Machine-learning estimates, not calculations

Compound & Theory & Remark & Work of separation [J/m²] \\
\hline
orthorhombic Nb3B4 (001) grown on cubic Li3Sb (110) & ML-r2SCAN+rVV10 & this method failed a lab check: work of separation & 1.82 \\
perovskite CaSnO3 (001) grown on tetragonal ZnSiAs2 (110) & ML-r2SCAN+rVV10 & - & 1.44 \\
rock-salt KF (100) grown on trigonal AgScSe2 (10-14) & ML-r2SCAN+rVV10 & - & 0.45 \\
α-MoGe2 (101) grown on cubic LaSb (100) & ML-r2SCAN+rVV10 & - & 1.61 \\
monoclinic TiO (001) grown on tetragonal Nb21S8 (110) & ML-r2SCAN+rVV10 & - & 3.05 \\
Pm-3m NbIr3(111) on P21/m Pt6Si5(001) & ML-r2SCAN+rVV10 & - & 4.35 \\
fcc Pt (110) grown on perovskite CaSnO3 (001) & ML-r2SCAN+rVV10 & this method failed a lab check: work of separation & 2.25 \\
trigonal ZrS2 (0001) grown on hexagonal BaAgSb (0001) & ML-r2SCAN+rVV10 & - & 0.72 \\
orthorhombic GeS (001) grown on rhombohedral B (01-12) & ML-r2SCAN+rVV10 & - & 2.06 \\
Fm-3m Fe3Si(110) on Fm-3m Co2FeAl(110) & ML-r2SCAN+rVV10 & - & 5.12 \\
orthorhombic Ir2Si (100) grown on chalcopyrite CaGeN2 (001) & ML-r2SCAN+rVV10 & this method failed a lab check: work of separation & 3.11 \\
β-gallia-type Al2O3 (100) with a CuZn (110) overlayer & ML-r2SCAN+rVV10 & this method failed a lab check: a work of adhesion's change between two substrates & 0.48 \\
hexagonal NiSb (10-10) grown on tetragonal NbP (103) & ML-r2SCAN+rVV10 & - & 1.35 \\
Nb(110) on NiGe(011) (MnP structure) & ML-r2SCAN+rVV10 & this method has passed no lab check, and failed one on pairs that react & 3.39 \\
WC-type MoP (0001) grown on rhombohedral KBrO3 (11-20) & ML-r2SCAN+rVV10 & this method failed a lab check: work of separation & 5.23 \\
orthorhombic Cu3Sn (001) grown on tetragonal TlInSe2 (110) & ML-r2SCAN+rVV10 & this method failed a lab check: work of separation & 0.65 \\
hexagonal WC (10-10) grown on hexagonal Be (10-11) & ML-r2SCAN+rVV10 & - & 4.8 \\
tetragonal ZnGa2Se4 (001) grown on tetragonal BaMoO4 (001) & ML-r2SCAN+rVV10 & - & 0.78 \\
cubic YPt3 (111) grown on cubic BaTe (100) & ML-r2SCAN+rVV10 & this method failed a lab check: work of separation & 1.29 \\
orthorhombic HfTe5 (010) grown on hexagonal Ti2AlC (0001) & ML-r2SCAN+rVV10 & - & 2.34 \\
tetragonal Cu2CdSiTe4 (001) grown on tetragonal TlSe (211) & ML-r2SCAN+rVV10 & - & 0.47 \\
C2/m NbTe2(10-1) on P4/mmm MnPt(101) & ML-r2SCAN+rVV10 & - & 1.16 \\
Fm-3m TiC(100) on Cmcm CaAg(010) & ML-r2SCAN+rVV10 & - & 1.61 \\
orthorhombic Ti3B4 (001) grown on tetragonal SnO2 (100) & ML-r2SCAN+rVV10 & this method failed a lab check: work of separation & 3.79 \\
C15 NdMg2 (110) grown on orthorhombic IrSi (010) & ML-r2SCAN+rVV10 & - & 3.27 \\
Pnma Ni2Si(100) on Pnnm Ti2Se(100) & ML-r2SCAN+rVV10 & - & 3.71 \\
Ta(110) on MoO3(100) (molybdite structure) & ML-r2SCAN+rVV10 & this method failed a lab check: a work of adhesion's change between two substrates & 3.43 \\
P4/mmm MnIr(112) on Fm-3m Co2FeAl(100) & ML-r2SCAN+rVV10 & - & 4.26 \\
orthorhombic Ru5Si3 (100) grown on fcc Al (111) & ML-r2SCAN+rVV10 & - & 4.11 \\
TiSi2 (010) (Fddd) grown on chalcopyrite MgGeAs2 (110) & ML-r2SCAN+rVV10 & this method failed a lab check: work of separation & 1.52 \\
orthorhombic MgGeN2 (100) grown on rhombohedral CsICl2 (01-12) & ML-r2SCAN+rVV10 & - & 0.49 \\
tetragonal MoSi2 (101) grown on tetragonal BaTiO3 (100) & ML-r2SCAN+rVV10 & this method failed a lab check: work of separation & 1.94 \\